Neural-network predictions for known or invented materials:

[ML-r2SCAN+rVV10 with HSE06 band edges] Cd(0001)/YAlO3(010) interface: electron barrier = 3.53 eV
[ML-r2SCAN+rVV10 with HSE06 band edges] Sb(0001)/Hf-terminated SrHfO3(101) interface: electron barrier = 3.44 eV
[ML-r2SCAN+rVV10 with HSE06 band edges] Li(110)/CaWO4(001) interface: electron barrier = 0.61 eV
[ML-r2SCAN+rVV10 with HSE06 band edges] Sb(0001)/PbF2(111) interface: electron barrier = 2.49 eV
[ML-r2SCAN+rVV10 with HSE06 band edges] La(111)/HfSiO4(101) interface: electron barrier = 2.36 eV
[ML-r2SCAN+rVV10 with HSE06 band edges] Rh(001)/Y2SiO5(001) interface: electron barrier = 3.65 eV
[ML-r2SCAN+rVV10 with HSE06 band edges] Al3Sc(111)/SrF2(110) interface: electron barrier = 2.89 eV
[ML-r2SCAN+rVV10 with HSE06 band edges] Na(110)/LaOBr(001) interface: electron barrier = 0.42 eV